Machine-learning estimates for known or invented materials (not first-principles results).

Task: estimate the ML-r²SCAN result for C and Si on each other's sites in Si7C in P-43m (charge: 0).
Answer: total energy change on exchanging the positions of two nearby atoms -0.51 eV